# Neural-network predictions

When amorphous Si54C46 oxynitride with 32% N is calculated with ML-r2SCAN+rVV10 (remark: a learned potential made the glass), the formation energy E_f is -2.0 eV per atom.